Machine-learning estimates for real and hypothetical materials (not first-principles results)

[ML-DFT (r2SCAN)] SrAs2O4 [No. 12]: r2SCAN high-frequency relative permittivity = 3.41
[ML-DFT (r2SCAN)] Ce5O4(TeO3)2Cl3 [No. 12]: optical dielectric constant = 4.25